# A fitted model's guesses for known or invented materials (not calculations)

Formula; Method; Remark; Valence band lineup (first layer measured from the second layer) [eV]
junction between BiAl0.25Y0.75O3 and SrZrO3, coherently strained to (001)-oriented KNbO3; an ML model of a dielectric-dependent hybrid + spin-orbit coupling; this method failed a lab check; 1.4
β-Al₁.₂₅In₀.₂₅Ga₀.₅O₃/β-(AlₓGa₁₋ₓ)₂O₃ (x = 0.75) interface, (010) orientation, at the in-plane lattice constant of β-Ga₂O₃; an ML model of a dielectric-dependent hybrid + spin-orbit coupling; this method failed a lab check; 0.0
KₓAg₁₋ₓNbO₃ (x = 0.5)/Ba₀.₅Ca₀.₅Zr₀.₂₅Hf₀.₇₅O₃ interface, (001) orientation, at the in-plane lattice constant of SrTiO₃; an ML model of a dielectric-dependent hybrid + spin-orbit coupling; this method failed a lab check; 0.8
β-AlₓIn₁₋ₓGaO₃ (x = 0.5)/β-(AlₓGa₁₋ₓ)₂O₃ (x = 0.375) interface, (010) orientation, at the in-plane lattice constant of β-Al₁.₂₅In₀.₂₅Ga₀.₅O₃; an ML model of a dielectric-dependent hybrid + spin-orbit coupling; this method failed a lab check; 0.2
LaLuO₃/BaₓPb₁₋ₓZrO₃ (x = 0.5) interface, (001) orientation, at the in-plane lattice constant of YScO₃; an ML model of a dielectric-dependent hybrid + spin-orbit coupling; this method failed a lab check; 0.0
LaₓBi₁₋ₓScO₃ (x = 0.5)/PbHfₓGe₁₋ₓO₃ (x = 0.25) interface, (001) orientation, at the in-plane lattice constant of PbZrO₃; an ML model of a dielectric-dependent hybrid + spin-orbit coupling; this method failed a lab check; -0.1
β-(AlₓGa₁₋ₓ)₂O₃ (x = 0.375)/β-(AlₓIn₁₋ₓ)₂O₃ (x = 0.75) interface, (001) orientation, at the in-plane lattice constant of β-Ga₂O₃; an ML model of a dielectric-dependent hybrid + spin-orbit coupling; this method failed a lab check; 0.2
SrGeO3/PbTiO3 on GdScO3(001); an ML model of a dielectric-dependent hybrid + spin-orbit coupling; this method failed a lab check; -1.0
BaSn0.5Ti0.5O3/CaGeO3 on PrAlO3(001); an ML model of a dielectric-dependent hybrid + spin-orbit coupling; this method failed a lab check; 0.2
β-(AlₓGa₁₋ₓ)₂O₃ (x = 0.25)/β-Al₀.₅In₀.₂₅Ga₁.₂₅O₃ interface, (001) orientation, at the in-plane lattice constant of β-Al₁.₅In₀.₅O₃; an ML model of a dielectric-dependent hybrid + spin-orbit coupling; this method failed a lab check; 0.0
CaSnO₃/PbSnO₃ interface, (001) orientation, at the in-plane lattice constant of LSAT; an ML model of a dielectric-dependent hybrid + spin-orbit coupling; this method failed a lab check; -1.3
SrTiO₃/LaScₓLu₁₋ₓO₃ (x = 0.25) interface, (001) orientation, at the in-plane lattice constant of KTaO₃; an ML model of a dielectric-dependent hybrid + spin-orbit coupling; this method failed a lab check; -0.2
KTaO3/AgTaO3 on YInO3(001); an ML model of a dielectric-dependent hybrid + spin-orbit coupling; this method failed a lab check; -0.6
LaAlO₃/NaSbO₃ interface, (001) orientation, at the in-plane lattice constant of KNb₀.₅Sb₀.₅O₃; an ML model of a dielectric-dependent hybrid + spin-orbit coupling; this method failed a lab check; 0.7
β-AlInₓGa₁₋ₓO₃ (x = 0.25)/β-(InₓGa₁₋ₓ)₂O₃ (x = 0.125) interface, (001) orientation, at the in-plane lattice constant of β-La₂O₃; an ML model of a dielectric-dependent hybrid + spin-orbit coupling; this method failed a lab check; -0.1
β-(AlₓIn₁₋ₓ)₂O₃ (x = 0.75)/β-AlInₓGa₁₋ₓO₃ (x = 0.5) interface, (010) orientation, at the in-plane lattice constant of β-Al₀.₅In₀.₅GaO₃; an ML model of a dielectric-dependent hybrid + spin-orbit coupling; this method failed a lab check; -0.2